KNbO₃/CaSn₀.₇₅Zr₀.₂₅O₃, coherently strained to (001)-oriented K₀.₅Na₀.₅Ta₀.₅Nb₀.₅O₃
functional: an ML model of a dielectric-dependent hybrid + spin-orbit coupling
remark: this method failed a lab check
valence band offset of KNbO₃ with respect to CaZr₀.₂₅Sn₀.₇₅O₃: 0.71 eV

GaAlP2 (space group P-4m2), Cr on Ga's site
functional: ML-r²SCAN with HSE06 band edges
remark: further charges may be stable
(+/0) thermodynamic transition level above the valence band edge: 0.59 eV

KLuMgTe₃ (space group Cmcm), (010) surface
functional: ML-r²SCAN+rVV10
valence band maximum below the vacuum level: 3.55 eV

amorphous Ge22Sn11Se47Te20
functional: ML-r²SCAN with HSE06's shift
remark: a learned potential made the glass; this method failed a lab check
estimated optical band gap (Tauc): 0.89 eV

amorphous Si98Ni2 oxide
functional: ML-r²SCAN+rVV10
remark: a learned potential made the glass
Young's modulus of elasticity: 68 GPa

Sc5Pt2Sb (space group I4/mcm)
functional: ML-r2SCAN
bare plasma frequency ω_pl: 1.92 eV

Mg₂InSbN₄ (space group Pmn2₁), C_N center
functional: ML-HSE06
remark: further charges may be stable
(0/−) thermodynamic transition level above the valence band edge: 1.73 eV

interface between Sc₅Si₃ and Si(001), with interfacial Cl
functional: ML-r²SCAN with HSE06 band edges
remark: this method failed a lab check
n-type SBH: 0.20 eV

AlGa₂B₃O₉ (space group P1̄), (001) surface
functional: ML-r²SCAN+rVV10
surface energy γ: 1.21 J m-2

amorphous Si28In10Te62
functional: ML-r²SCAN with HSE06's shift
remark: a learned potential made the glass; this method failed a lab check
estimated optical band gap (Tauc): 1.16 eV

PrHO (space group Pnma)
functional: ML-r2SCAN
Tr(κ_L)/3 of the isotopically pure material at 300 K (BTE, r2SCAN functional): 10.2 W/(m·K)

HfSi2 on Ge(001)
functional: ML-r²SCAN with HSE06 band edges
remark: this method failed a lab check
n-type SBH: 0.49 eV